Surrogate-model predictions

{"formula": "hexagonal Ru2B3 (10-12)/cubic iridium (110) interface", "xc": "estimated r²SCAN+rVV10", "separation work [J/m2]": 4.63}
{"formula": "Pnma Cr3C2(101) on C2/m Ni3Sn4(001)", "xc": "estimated r²SCAN+rVV10", "separation work [J/m2]": 3.16}
{"formula": "tetragonal niobium arsenide (101)/cubic beryllium sulfide (111)A interface", "xc": "estimated r²SCAN+rVV10", "remark": "this method failed a lab check: work of separation", "separation work [J/m2]": 1.84}
{"formula": "Pm-3m CsAu(110) on F-43m ZnS(110)", "xc": "estimated r²SCAN+rVV10", "separation work [J/m2]": 0.46}
{"formula": "La(001) on MoC(10−10) (tungsten carbide structure)", "xc": "estimated r²SCAN+rVV10", "remark": "this method has passed no lab check, and failed one on pairs that react", "ideal work of separation (W_sep) [J/m2]": 3.63}
{"formula": "Im-3m Na(111) on Pnma Ni2Si(001)", "xc": "estimated r²SCAN+rVV10", "separation work [J/m2]": 1.73}
{"formula": "tantalum nitride (10-10) (P-6m2)/tetragonal silver gallium selenide (103) interface", "xc": "estimated r²SCAN+rVV10", "remark": "this method failed a lab check: work of separation", "separation work [J/m2]": 0.57}
{"formula": "triclinic Te3SeO8 (001)/monoclinic zinc metavanadate (10-1) interface", "xc": "estimated r²SCAN+rVV10", "separation work [J/m2]": 0.38}
{"formula": "rhombohedral Ti5Al2C3 (0001)/cubic ScPd3 (110) interface", "xc": "estimated r²SCAN+rVV10", "separation work [J/m2]": 4.34}
{"formula": "tetragonal barium tungstate (001)/tetragonal CZTSe (100) interface", "xc": "estimated r²SCAN+rVV10", "separation work [J/m2]": 0.31}
{"formula": "tetragonal tantalum arsenide (001)/tetragonal pentaniobium trisilicide (110) interface", "xc": "estimated r²SCAN+rVV10", "separation work [J/m2]": 5.3}
{"formula": "trigonal MgBe2N2 (10-11)/chalcopyrite CuBS2 (110) interface", "xc": "estimated r²SCAN+rVV10", "separation work [J/m2]": 0.55}